Surrogate-model predictions

[ML-estimated HSE06] 4H-SiC, interstitial Be atom immediately neighbouring a single As atom replacing Si: charge-conserving binding energy for As_Si(+1) + Be_i(0) → As_Si–Be_i(+1) = 0.23 eV